Machine-learning estimates, not calculations

monoclinic HfO2, Mn interstitial directly beside substitutional Ag on the Hf site by ML-HSE06 → binding energy (positive if they attract) (Ag_Hf(-3) + Mn_i(+2) → Ag_Hf–Mn_i(-1)) 2.52 eV
In0.5Ga0.5As, with In and Ga in alternate (001) planes (the real alloy is mostly random), Te on As's site next to W on In's site by ML-estimated HSE06 (remark: shallow levels aren't counted) → location of ε(+2/0) above the valence band edge 0.6 eV